Output of a DFT surrogate for real and hypothetical materials (not calculations):

We ran ML-DFT-HSE06 on a Li substitutional on Sr (LiSr) in Ba2SrTeO6 (No. 12) (remark: further charges may be stable) and found that its E(0/−1) - E_VBM is 0.67 eV.